compound, space group, method, result
Zr5Y4SrBa4O23, "Cc, No. 9", ML-DFT-r2SCAN, mh 4.2 m0
TiTeF8, "P21/m, No. 11", ML-r2SCAN+rVV10, mh 5.2 m0
W2Cs3Cl9, "P63/mmc, No. 194", ML-r2SCAN+U+rVV10, mh 6.0 m0
OsScLi2RbCs2Br12, "P3m1, No. 156", ML-r2SCAN+rVV10, mh 6.1 m0
Ba2Pb3O8, Cm, ML-DFT-r2SCAN, mh 5.2 m0
V3Nb5Al16Li8N32, "P1, No. 1", ML-DFT-r2SCAN, mh 3.3 m0
NH8LiP2O8, "P21/c, No. 14", ML-r2SCAN+rVV10, mh 21.9 m0
Ba2AgO2Br, R-3m, ML-r2SCAN+rVV10, mh 9.1 m0
FeSc2RbAt3Br5, "C2/m, No. 12", ML-r2SCAN+U+rVV10, mh 5.2 m0
Ba7AlPd7S8, P213, "ML-HSE06 with spin-orbit coupling where it matters, averaged at 300 K", HSE06 mean hole effective mass mh* 3.5 m0
Ti4SiPd7O24, "P1, No. 1", ML-r2SCAN+U, mh 5.9 m0
Al7ScO12, "Pc, No. 7", ML-DFT-r2SCAN, mh 5.5 m0
CeCs2I2Br4, "I4/mmm, No. 139", ML-r2SCAN+rVV10, mh 1.67 m0
Fr2PtI6, Fm-3m, ML-r2SCAN+rVV10, mh 1.32 m0
Si6S5O10, "P63/mcm, No. 193", ML-r2SCAN+rVV10, mh 2.81 m0
Na2As2GeSe6, "P21, No. 4", ML-r2SCAN+rVV10, mh 1.61 m0
Pb3B4O9, "P21/c, No. 14", ML-DFT-r2SCAN, mh 3.17 m0
NiCuGe2O6, "Cmmm, No. 65", ML-r2SCAN+U, mh 4.7 m0
Tl2Pb2O3, C2/c, ML-DFT-r2SCAN, mh 1.54 m0
Bi6Ga3Ba18Sb5As4, "P42/mmc, No. 131", ML-r2SCAN+rVV10, mh 1.04 m0
Sr2MgPoO6, Fm-3m, ML-DFT-r2SCAN, mh 1.84 m0
Si(SO4)2, C2/c, ML-DFT-r2SCAN, mh 11.0 m0
Pr2PbSi2Se8, "Fmm2, No. 42", "ML-r2SCAN, averaged at 300 K, over all directions", avg. mh* 2.20 m0
NaLiGeWN4, I-4, ML-DFT-r2SCAN, mh 1.91 m0